Estimates from a network trained on simulations for possibly hypothetical materials (not calculations)

yttrium oxytungstate [C2/c], (100) slab, from the bulk band edges by ML-r²SCAN => ionization energy 6.19 eV
CLa$_3$O$_2$ [P$\bar{3}$m1], (0001) slab by ML-RPBE => adsorption energy of C by RPBE 2.85 eV
BaO$_7$Sr$_2$Ti$_2$ [I4/mmm] by ML-r²SCAN => electron effective mass 0.69 electron masses
Fe$_4$Mg$_3$O$_{24}$V$_6$ [P$\bar{1}$], (010) slab, from the bulk band edges by ML-HSE => ionization energy 8.37 eV
ZnTe [P63mc], Ga on Zn's site, in the growth that favours it most by ML-r²SCAN+rVV10 with HSE06 band edges (remark: further charges may be stable) => formation energy with Fermi level in mid gap 0.53 eV
amorphous SiO2/HfO2 with an oxide layer of Y by ML-r²SCAN (remark: a learned potential made the glass; this method failed a lab check; the HfO2 is largely crystalline) => threshold shift -0.389 V
BL LaCBr by ML-r²SCAN+rVV10 (remark: this method failed a lab check) => work of separation 0.230 J/m²
a-Hf$_{18.2}$Zr$_{12.7}$Al$_{2.9}$Nb$_{2.5}$O$_{45.8}$N$_{17.8}$ by ML-r²SCAN+rVV10 (remark: a learned potential made the glass) => formation energy -3.02 eV/atom
amorphous SiO$_2$/HfO$_2$ stack with an oxide layer whose cations are 50% cesium and 50% tellurium by ML-r²SCAN (remark: a learned potential made the glass; this method failed a lab check; the HfO2 is largely crystalline) => threshold shift -1.497 V
Al$_6$NbZr [P4/mmm] by ML-r²SCAN => shear modulus 105 GPa
ZnPt3O6 [C222] by ML-r²SCAN+U (remark: without LO-TO splitting) => highest zone-center phonon 725 cm⁻¹
bilayer Zr2PTe2 by ML-r²SCAN+rVV10 (remark: this method failed a lab check) => work of separation 0.361 J/m²
amorphous titanium-germanium-tellurium-selenium (13 at.% Ti, 45 at.% Ge, 19 at.% Te and 23 at.% Se) by ML-r²SCAN+rVV10 (remark: a learned potential made the glass) => density 5.03 g/cm³
a-Na-Zn-O (cation ratio Na:Zn = 51:49) by ML-r²SCAN+rVV10 (remark: a learned potential made the glass) => density 4.17 g/cm³
B$_4$Rh$_8$Zn$_5$ [Cmmm], interchange of one Rh atom and one Zn atom, charge: 0 by ML-r²SCAN => energy to exchange two nearby atoms 1.96 eV
Si$_{0.8}$Zr$_{0.2}$O$_2$ in contact with 4H-SiC by ML-r²SCAN with hybrid band edges (remark: a learned potential made the glass; this method failed a lab check) => electron barrier 2.38 eV
film of cubic AlAs(110) on hexagonal CuAlO$_2$(11$\bar{2}$0) by ML-r²SCAN+rVV10 with HSE06 band edges => valence offset (film less substrate) 1.10 eV
a-Ti-Si-Al-O (cation ratio Ti:Si:Al = 68:24:8) by ML-r²SCAN (remark: a learned potential made the glass) => predicted gap with tail states 2.91 eV
Al$_2$Fe$_3$Sb$_2$Ta$_2$ [F$\bar{4}$3m], Mg substituting for Al (Mg$_{\mathrm{Al}}$) by ML-HSE (remark: further charges may be stable) => transition level above valence band (0/-1) 0.15 eV
Zn2Mn(PO4)2·2H2O [P-1] by ML-r²SCAN+U (remark: without LO-TO splitting) => highest zone-center phonon 3567 cm⁻¹
cubic RuAl(100) on a zircon-type HfSiO$_4$(100) substrate by ML-r²SCAN+rVV10 (remark: this method failed a lab check) => work of separation 1.64 J/m²
SrZr/HfO$_2$ by ML-r²SCAN (remark: a learned potential made the glass; this method failed a lab check) => effective work function 3.25 eV
Cu(Mg) alloy at 850 K by ML-r²SCAN => free energy of segregation to grain boundaries -0.44 eV
chalcopyrite CuBS$_2$(101) on a cubic KZnF$_3$(110) substrate by ML-r²SCAN+rVV10 (remark: this method failed a lab check) => work of separation 0.68 J/m²